two-layer AgGaP2Se6 by ML-r²SCAN+rVV10 (remark: this method failed a lab check) -> ideal work of separation 0.266 J/m^2
PtPd3Se8 [C2/m] by ML-r²SCAN+rVV10 -> predicted E_gap 0.00 eV
CaLa2O4 [Fd-3m], La-on-Ca antisite (La(Ca)), growth conditions giving the lowest defect formation energy by ML-r²SCAN with HSE06 band edges (remark: further charges may be stable) -> formation energy for EF in the middle of the band gap -1.71 eV
Cu3Ta2O8 [C2/c] by ML-r²SCAN (remark: without LO-TO splitting) -> top zone-centre optical mode 818 cm⁻¹
LiMgAlSe3 [Cc], missing Se atom (V(Se)), growth conditions giving the lowest defect formation energy by ML-r²SCAN with HSE06 band edges (remark: further charges may be stable) -> formation energy for EF in the middle of the band gap 1.83 eV
LiGdC6H3F5 [P2_1], (1 0 0) slab, from the bulk band edges by ML-r²SCAN+rVV10 -> VBM depth below vacuum 6.17 eV
junction between InGaP (In content 31.25%) and AlGaAs (Al content 43.75%) grown on InP(001) by ML-HSE06+SOC (remark: this method failed a lab check) -> VBM of In0.3125Ga0.6875P relative to Al0.4375Ga0.5625As -0.09 eV
Co4GeO6 [R-3c], V(Co) migration, path: the easiest by ML-r²SCAN on a learned potential's paths -> activation energy for migration 0.80 eV
two-layer PtBr2 by ML-r²SCAN+rVV10 (remark: this method failed a lab check) -> ideal work of separation 0.270 J/m^2
Ti2SnSb3 [P-4m2] by ML-r²SCAN, quasi-harmonic to first order -> r²SCAN orientation-averaged coefficient of linear thermal expansion at 300 K 12.2 ppm/K
Hf4C3 [C2/c] by ML-r²SCAN -> predicted E_gap 0.00 eV
two-layer Ag2ICl(H2O) by ML-r²SCAN+rVV10 (remark: this method failed a lab check) -> ideal work of separation 0.491 J/m^2
Mg4MnB8Se6S11 [C2/m] by ML-r²SCAN+D4 -> incompressibility 40.7 GPa
Ca(SH)Br [P6_3mc] by ML-HSE -> high-frequency dielectric constant ε∞ 3.14
cubic LaZn (100)/rhombohedral antimony triiodide (01-12) interface by ML-r²SCAN+rVV10 with HSE06 band edges (remark: this method failed a lab check) -> n-SBH 0.69 eV
ZrRe/a-ZrO2 interface by ML-r²SCAN (remark: a learned potential made the glass) -> ideal work of separation with unrelaxed surfaces 3.95 J/m^2
Y4MnTe7 [Cm], (0 2 3) slab by ML-r²SCAN -> surface energy σ 0.44 J/m^2
melt-quenched amorphous Te63Si23Al14 by ML-r²SCAN+rVV10 (remark: a learned potential made the glass) -> formation energy per atom -0.11 eV atom⁻¹
CaY2Nb2O9 [Cmc2_1] by an ML model of an optimally tuned hybrid with spin-orbit coupling -> predicted E_gap 5.16 eV
Ag3SbS4 [Pmn21], Ti on Sb's site by an ML model of the study of a defect (r²SCAN, against HSE06's band edges) (remark: further charges may be stable) -> ΔEf of the defect at midgap under optimal growth conditions for its formation 0.58 eV
Tl2Pb4Mg3Ge4S16 [I-42d], temperature: 300 by ML-r²SCAN -> isotopically pure average lattice thermal conductivity at 300 K (r2SCAN, BTE) 0.35 W m⁻¹ K⁻¹
Li5CoH8 [Cmmm] by ML-HSE -> predicted E_gap 3.75 eV
rhombohedral NaErS2 (10-14) with a tetragonal praseodymium oxychloride (001) overlayer by ML-r²SCAN+rVV10 with HSE06 band edges (remark: 4f levels left out) -> VBM of PrOCl relative to NaErS2 -1.90 eV
α-FeSi2/gallium arsenide (110) Schottky junction by ML-r²SCAN -> interfacial energy σ 1.81 J/m^2